Calculated results with some random noise added

monoclinic HfO2 (P21/c), Ca on Hf's site next to F on O's site by approximate DFT-HSE06 => E_b for Ca_Hf^2- + F_O^+ -> (Ca_Hf–F_O)^- (energy cost of separating the pair) 0.65 eV